Rough figures, taken from calculations and perturbed at random

alpha-quartz SiO2, C dopant on an O site paired with a N dopant on an O site by approximate HSE06 (remark: C_O–N_O(+3) may not be converged; the host may rearrange around C_O–N_O(+3)) → transition level above valence band (+3/+1) 1.53 eV
cubic ZnS, Ag dopant on a Zn site paired with a H interstitial by approximate HSE06 → transition level above valence band (0/-2) 2.69 eV
monoclinic ZrO2 (space group P21/c, #14), Cl dopant on an O site paired with a Ta dopant on a Zr site by approximate HSE06 → binding energy (positive if they attract) (Cl_O(+1) + Ta_Zr(+1) → Cl_O–Ta_Zr(+2)) -0.3 eV
rutile GeO2 (space group P42/mnm, #136), diffusion of interstitial W, charge state +6 by approximate r2SCAN (remark: r2SCAN's barrier changed by -0.87 eV from the smaller supercell to the larger, so it may not be converged in the cell's size; In r2SCAN a form with the displaced host atom further from the guest, or the host further rearranged, lies up to 0.9 eV below the lowest compact form) → migration barrier (along [0 0 1]) 1.69 eV
cuprite Cu2O (space group Pn-3m, #224), diffusion of interstitial Co, charge state +1, unpaired electrons: 2 by approximate r2SCAN (remark: The search reached its limit of time before it had tried every likely hop, so a lower path is likelier than usual) → migration barrier (in all three dimensions) 0.94 eV
InGaZnO4 (indium gallium zinc oxide) (space group P2/m, #10), F dopant on an O site paired with a F interstitial, alloy in an ordered configuration by approximate HSE06 → transition level above valence band (+1/0) 0.72 eV
wurtzite GaN (space group P63mc, #186), Ca dopant on a Ga site paired with a Zn dopant on a Ga site by approximate HSE06 (remark: the host may rearrange around Ca_Ga–Zn_Ga(+1)) → transition level above valence band (+1/-1) 0.47 eV
baddeleyite-type HfO2, Lu dopant on a Hf site paired with a Ta dopant on a Hf site by approximate HSE06 → binding energy (positive if they attract) (Lu_Hf(-1) + Ta_Hf(0) → Lu_Hf–Ta_Hf(-1)) 0.53 eV
2H-MoS2 (space group P63/mmc), N on S's site next to P on S's site by approximate HSE06 → binding energy (positive if they attract) (between neutral defects) 0.48 eV
beta-Ga2O3 (space group C2/m), Ti on Ga's site next to Zn on Ga's site by approximate HSE06 → transition level below conduction band (0/-1) 0.74 eV
4H-SiC (space group P63mc), interstitial H next to interstitial N by approximate HSE06 (remark: N_i can rearrange into a lower defect) → binding energy (positive if they attract) (between neutral defects) 3.46 eV
c-Si, N at a substitutional site paired with Sb at a substitutional site by approximate HSE06 → binding energy (positive if they attract) (between neutral defects) 1.6 eV
BN (space group F-43m), Si on B's site next to a vacancy of B by approximate HSE06 → transition level below conduction band (-1/-2) 2.9 eV
wurtzite AlN, Ca dopant on an Al site paired with a Ca dopant on an Al site by approximate HSE06 → binding energy (positive if they attract) (Ca_Al(-1) + Ca_Al(-1) → Ca_Al–Ca_Al(-2)) -0.6 eV
cubic diamond (C), P at a substitutional site paired with a native C interstitial by approximate HSE06 (remark: the host may rearrange around P_C–C_i(-1)) → binding energy (positive if they attract) (P_C(0) + C_i(-1) → P_C–C_i(-1)) 5.67 eV
HfZrO4 (space group Pc), Mg on Hf's site next to N on O's site, an ordered alloy by approximate HSE06 (remark: the host may rearrange around Mg_Hf–N_O(0)) → transition level above valence band (+2/0) 1.89 eV
diamond-cubic Ge (space group Fd-3m), Bi on Ge's site next to Sn on Ge's site by approximate HSE06 → binding energy (positive if they attract) (between neutral defects) -0.32 eV
zircon-type HfSiO4, antisite Si on the Hf sublattice paired with antisite Si on the Hf sublattice by approximate HSE06 (remark: Si_Hf–Si_Hf(+4) may not be converged; the host may rearrange around Si_Hf(+2)) → binding energy (positive if they attract) (Fermi level at the valence band's top) 1.02 eV
wurtzite ZnO, In dopant on a Zn site paired with a Sn dopant on a Zn site by approximate HSE06 → binding energy (positive if they attract) (In_Zn(+1) + Sn_Zn(+1) + e⁻ → In_Zn–Sn_Zn(+1)) 0.54 eV
fluorite-type CaF2 (space group Fm-3m, #225), diffusion of interstitial S, charge state -2 by approximate r2SCAN (remark: r2SCAN's barrier changed by -0.87 eV from the smaller supercell to the larger, so it may not be converged in the cell's size; In r2SCAN a form with the displaced host atom further from the guest, or the host further rearranged, lies up to 0.8 eV below the lowest compact form; The lowest form's or the saddle's largest moves, in the smaller cell and then in HSE06, add up to over 0.8 Å, so HSE06's value is less sure) → migration barrier (within the (1 1 1) plane) 0.07 eV
A-type La2O3, lanthanum–oxygen divacancy by approximate HSE06 → binding energy (positive if they attract) (v_La(-3) + v_O(0) → v_La–v_O(-3)) -0.06 eV
fcc Au (space group Fm-3m, #225), vacancy-mediated Nb diffusion on the Au sublattice by approximate r2SCAN → migration barrier (in all three dimensions) 1.82 eV
zinc-blende GaAs, antisite As on the Ga sublattice paired with antisite Ga on the As sublattice by approximate HSE06 → binding energy (positive if they attract) (As_Ga(+1) + Ga_As(-1) → As_Ga–Ga_As(0)) 2.1 eV
Si2N2O (space group Cmc21), F on O's site next to interstitial H by approximate HSE06 (remark: the host may rearrange around F_O–H_i(0)) → transition level below conduction band (+2/0) 4.46 eV
zinc-blende ZnSe, Li dopant on a Zn site paired with a Li dopant on a Zn site by approximate HSE06 → binding energy (positive if they attract) (Fermi level at mid-gap) -0.22 eV
θ-Al2O3 (space group C2/m, #12), Hf dopant on an Al site paired with a N dopant on an O site by approximate HSE06 → binding energy (positive if they attract) (Fermi level at mid-gap) 1.07 eV
zinc-blende GaP (space group F-43m), Si on Ga's site next to a vacancy of P by approximate HSE06 (remark: Si_Ga–v_P can rearrange into a lower defect) → transition level below conduction band (0/-1) 0.6 eV
ordered zinc-blende InGaAs2 (space group P-4m2, #115), diffusion of interstitial Al, charge state +3 by approximate r2SCAN → migration barrier (within the (0 0 1) plane) 0.9 eV
rhombohedral LaAlO3 (space group R-3c, #167), diffusion of interstitial Pd, charge state +2 by approximate r2SCAN → migration barrier (in all three dimensions) 2.71 eV
CdTe (space group F-43m), Cl migration by the interstitial mechanism, zinc-blende, charge -1 by approximate r2SCAN → migration barrier (in all three dimensions) 0.82 eV
B1 MgO, F dopant on an O site paired with an O vacancy defect by approximate HSE06 → binding energy (positive if they attract) (Fermi level at the conduction band's bottom) -0.21 eV
tetragonal SrTiO3 (space group I4/mcm, #140), diffusion of interstitial Ge, charge state +4 by approximate r2SCAN → migration barrier (in all three dimensions) 1 eV